Estimates for ideal, clean interfaces

Formula & Theory & Remark & Result \\
\hline
fcc Au(110)/rhombohedral MoB2(10-14) junction & ML-estimated r2SCAN+rVV10 & - & work of interfacial separation 2.5 J/m^2 \\
zinc-blende AlSb(110)/orthorhombic GaO2H(100) junction & ML-estimated r2SCAN+rVV10 & - & work of interfacial separation 0.83 J/m^2 \\
Pm-3m NdCd(110) on Fd-3m YPt2(110) & ML-estimated r2SCAN+rVV10 & - & work of interfacial separation 3.07 J/m^2 \\
orthorhombic HfSi(210)/tetragonal MoO2(100) junction & ML-estimated r2SCAN+rVV10 & - & work of interfacial separation 1.91 J/m^2 \\
tetragonal Sr2Nb5O9(001)/monoclinic MoO2(010) junction & ML-estimated r2SCAN+rVV10 & - & work of interfacial separation 2.06 J/m^2 \\
tetragonal CoPt(001)/bcc K(110) junction & ML-estimated r2SCAN+rVV10 & - & work of interfacial separation 1.55 J/m^2 \\
TiO2(100) (rutile type)–Ba(110) interface & ML-estimated r2SCAN+rVV10 & this method failed a lab check: a work of adhesion's change between two substrates & work of separation (WoS) 1.74 J/m^2 \\
orthorhombic ThSe2(101)/cubic CdSe(110) junction & ML-estimated r2SCAN+rVV10 & - & work of interfacial separation 0.53 J/m^2 \\